However they are worded, all statements below give machine-learned estimates of the named method's results, not calculations or measurements. Some random noise has been added.

As for interstitial Cu and the Ni_Si substitutional defect in adjacent positions in the SiGe (F-43m) lattice, the neutral-state binding energy with ML-predicted HSE06 comes out at about 1.6 eV.
The ML-predicted HSE06 pair dissociation energy (energy needed to split the neutral pair into isolated neutral defects) for one vanadium atom in an interstitial position adjacent to an extra W atom between lattice sites in 4H-SiC is 2.62 eV.
Going by ML-predicted HSE06, the binding energy for a single Pt atom replacing Ge and H at a site normally held by Si side by side in SiGe, ordered as zinc blende (the real alloy is random) (remark: all defects neutral) should be 1.3 eV.
For ZnTe (F-43m) containing Sc occupying one Zn site and one Si atom in place of a host Te atom as nearest neighbours, the ML-predicted HSE06 binding energy (drop in energy from two distant neutral defects to one neutral pair) is 1.7 eV.
The ML-predicted r2SCAN result for the relaxed work of adhesion of the Ag(001)-on-Ta-ended Ta2AlC(0001) (211 MAX structure) interface carrying an amount of C equivalent to 1.18 ML (remark: not checked against measurements) is 1.3 J/m2.
Entry for CuAu(101) bonded to TiSi(210) (FeB structure) with 10.3 atoms of S per square nanometre in between (remark: not checked against measurements): ML-predicted r2SCAN relaxed work of separation (impurity left on the energetically preferred surface) = about 0.6 J/m².
Next is SiGe with substitutional Cr on the Ge site sitting right next to one P atom in place of a host Ge atom, where ML-predicted HSE06 puts the association energy (energy released on pairing, with all species neutral) at 1.13 eV.
Checked the ML-predicted HSE06 defect binding energy (pair and separate parts all uncharged, positive means bound) for one Ru atom in an interstitial position next to a substitutional vanadium atom in germanium and got about 1.95 eV.
According to ML-predicted r2SCAN, the work of separation (relaxed, with the impurity staying on whichever surface gives the lower energy) for the Ag(001)/Si-ended V3Si(111) (A15 structure) interface after the addition of 7.9 atoms of P per square nanometre (remark: not checked against measurements) equals 0.7 J/m2.
Note that the ML-predicted r2SCAN segregation energy (minimum dopant energy over interface sites minus its energy within the semiconductor) for the Y/SiGe(001) heterointerface hosting a single H interstitial (remark: an idealized interface) is about -1.92 eV.
Entry for Bi occupying one Ge site where V3Si meets Ge(110) (remark: an idealized interface): ML-predicted r2SCAN best-site segregation energy = -1.0 eV.
The ML-predicted HSE06 functional places the defect binding energy (pair and separate parts all uncharged, positive means bound) for an interstitial vanadium atom with F occupying one Ge site as its nearest neighbour in Ge (Fd-3m) at about 2.4 eV.
Method: ML-predicted r2SCAN+rVV10; property: relaxed separation work (lower of the values for leaving the impurity on the film or on the substrate); structure: an interface holding an amount of C equivalent to 0.92 ML between Sn(100) and δ-MoN-type MoN(0001) (remark: this method has passed no lab check, and failed one on pairs that react); value: 1.08 J/m².
This section concerns baddeleyite-type HfO2(-111) covered first with B at 5.7 atoms per nm² and then with Cu(001) (remark: not checked against measurements), whose work of separation in ML-predicted r2SCAN is 0.9 J/m².
With ML-predicted r2SCAN, the interfacial work of separation (both surfaces relaxed, impurity retained by the one that binds it more strongly) for a film of Cd(0001) on B-ended AlB2(0001) (aluminium diboride structure) with 1/4 ML of S at the interface (remark: not checked against measurements) is 0.6 J/m².
